At the ML-r2SCAN level, the neodymium sulfide NdS₂ [No. 14] (remark: without LO-TO splitting) shows a top zone-centre optical mode of 395 cm-1. According to ML-r2SCAN, intermetallic Eu₅Al₉ [No. 166] (remark: without LO-TO splitting) has a top zone-centre optical mode of 332 cm-1. According to ML-r2SCAN, the barium scandium gallium oxide Ba₂ScGaO₅ [No. 74] (remark: without LO-TO splitting) has a top zone-centre optical mode of 767 cm-1. According to ML-r2SCAN, the aluminum zirconium boride Al₂ZrB₃ [No. 164] (remark: without LO-TO splitting) has a top zone-centre optical mode of 769 cm-1. According to ML-r2SCAN, Ba₃SrSc₂Ta₂O₁₂ [No. 132] (remark: without LO-TO splitting) has a top zone-centre optical mode of 840 cm-1. According to ML-r2SCAN+U, the lanthanum lutetium chromium oxide LaLuCr₂O₈ [No. 4] (remark: without LO-TO splitting) has a top zone-centre optical mode of 897 cm-1. According to ML-r2SCAN+rVV10, the sodium selenide Na₂Se [No. 225] (remark: without LO-TO splitting) has a top zone-centre optical mode of 183 cm-1. According to ML-r2SCAN, InGaO3 [Pna21] (remark: without LO-TO splitting) has a top zone-centre optical mode of 734 cm-1. According to ML-r2SCAN, the mercury beryllium sulfide Hg₃BeS₄ [No. 121] (remark: without LO-TO splitting) has a top zone-centre optical mode of 477 cm-1. At the ML-r2SCAN level, intermetallic NiBi₂Zn [No. 123] (remark: without LO-TO splitting) shows a top zone-centre optical mode of 188 cm-1. At the ML-HSE06 level, Na2Mg6Hg4Se11 [Pmma] (remark: without LO-TO splitting) shows a top zone-centre optical mode of 328 cm-1. According to ML-r2SCAN0, In17Al6O33(BO3) [P1] (remark: without LO-TO splitting) has a top zone-centre optical mode of 998 cm-1. According to ML-r2SCANh, the strontium manganese oxide SrMn₂O₅ [No. 2] (remark: without LO-TO splitting) has a top zone-centre optical mode of 737 cm-1. According to ML-r2SCAN+rVV10, AlPSeS₃ [No. 1] (remark: without LO-TO splitting) has a top zone-centre optical mode of 555 cm-1. According to ML-r2SCAN+rVV10, the lead barium fluoride PbBa₂F₆ [No. 12] (remark: without LO-TO splitting) has a top zone-centre optical mode of 340 cm-1. According to ML-r2SCAN, the copper cadmium aluminum sulfide CuCdAlS₃ [No. 21] (remark: without LO-TO splitting) has a top zone-centre optical mode of 447 cm-1.